# Surrogate-model predictions for known or invented materials

GaAs0.8125P0.1875/Al0.25Ga0.75As on GaAs(001) by ML-HSE06 + spin-orbit coupling (remark: this method failed a lab check) => hole barrier from the first layer into the second 0.09 eV
In0.5625Al0.4375As0.8125P0.1875/In0.5Al0.5As0.375P0.625 heterostructure on a (001) InAs0.5625Sb0.4375 substrate by ML-HSE06 + spin-orbit coupling (remark: this method failed a lab check) => hole barrier from the first layer into the second 0.08 eV
In0.1875Al0.5Ga0.3125As/Ga0.8125Al0.1875As heterostructure on a (110) GaAs0.34P0.66 substrate by ML-HSE06 + spin-orbit coupling (remark: this method failed a lab check) => hole barrier from the first layer into the second -0.06 eV
ZnTe0.875Se0.125/GaSb heterostructure on a (001) Zn0.5Cd0.5Te substrate by ML-HSE06 + spin-orbit coupling (remark: this method failed a lab check) => hole barrier from the first layer into the second -0.72 eV
In0.4375Al0.5625As/In0.25Al0.75As0.125P0.875 on Ge(110) by ML-HSE06 + spin-orbit coupling (remark: this method failed a lab check) => hole barrier from the first layer into the second 0.68 eV
In0.5Al0.4375Ga0.0625As/Ga0.75In0.25As heterostructure on a (001) InAs substrate by ML-HSE06 + spin-orbit coupling (remark: this method failed a lab check) => hole barrier from the first layer into the second -0.34 eV
Al0.125Ga0.875P/GaAs on GaAs(001) by ML-HSE06 + spin-orbit coupling (remark: this method failed a lab check) => hole barrier from the first layer into the second -0.36 eV
CdTe0.375S0.625/Cd0.3125Hg0.6875S heterostructure on a (001) ZnTe substrate by ML-HSE06 + spin-orbit coupling (remark: this method failed a lab check) => hole barrier from the first layer into the second 0.23 eV